Estimated by a model fitted to DFT

4H-SiC, N replacing a C atom beside Br substituting for C / ML-predicted HSE06 (remark: shallow levels aren't counted) / E(+3/+2) − E_VBM 1.4 eV
polar orthorhombic HfO2, Nb on the Hf sublattice and one Si atom in place of a host Hf atom side by side / ML-predicted HSE06 / binding energy at E_F = the conduction band's bottom -0.73 eV
α-Al2O3, C on Al's site next to interstitial F / estimated HSE06 / equilibrium binding energy at the conduction band's bottom 0.75 eV